Surrogate-model predictions

Crystal  Functional  Remark  Result
I41/a CaWO4(001) on Pm-3m K3OI(100)  surrogate r2SCAN+rVV10  -  work per unit area to separate the interface into two free surfaces 1.2 J m-2
CoAl(110)/molybdenum disilicide-structured WSi$_2$(101)  surrogate r2SCAN+rVV10  this method has passed no lab check, and failed one on pairs that react  reversible work per unit area to separate the interface into two free surfaces 4.2 J m-2
Fm-3m VH2(111) on P42/mnm TaO2(100)  surrogate r2SCAN+rVV10  -  work per unit area to separate the interface into two free surfaces 1.6 J m-2
rhombohedral Ti$_5$Al$_2$C$_3$(0001)/cubic Nb$_3$Sn(100)  surrogate r2SCAN+rVV10  -  work per unit area to separate the interface into two free surfaces 3.9 J m-2
TaN(10$\bar{1}$0) [P$\bar{6}$m2]/body-centered tetragonal In(110)  surrogate r2SCAN+rVV10  -  work per unit area to separate the interface into two free surfaces 1.2 J m-2
fcc Rh(111)/orthorhombic Gd$_3$GaO$_6$(110)  surrogate r2SCAN+rVV10  this method failed a lab check: work of separation  work per unit area to separate the interface into two free surfaces 1.5 J m-2
tetragonal Sn(101)/orthorhombic MgTe$_2$O$_5$(110)  surrogate r2SCAN+rVV10  this method failed a lab check: work of separation  work per unit area to separate the interface into two free surfaces 0.5 J m-2
Cmcm SrSn(010) on Pnma Ca2GeO4(100)  surrogate r2SCAN+rVV10  this method failed a lab check: work of separation  work per unit area to separate the interface into two free surfaces 1 J m-2